# Values estimated by a neural network for possibly hypothetical materials (not calculations)

Within ML-r²SCAN, the (001) K3O6Sc2Y surface [#12] is found to have a surface energy of 0.78 J/m2.

Within ML-r²SCAN, the (010) magnesium molybdate surface [#13] (from the bulk band edges) is found to have an ionization energy of 7.12 eV.

Within ML-HSE06 + spin-orbit coupling, the interface of In0.5Al0.5As0.3125P0.6875 with Hg0.4375Zn0.25Mg0.3125S0.6875Te0.3125, strained to GaAs0.875P0.125 (001) (remark: this method failed a lab check) is found to have a hole barrier from the first layer into the second of -0.11 eV.

Within ML-PBEsol, the (310) N4Nb4Ti surface [#87] is found to have a surface energy of 1.93 J/m2.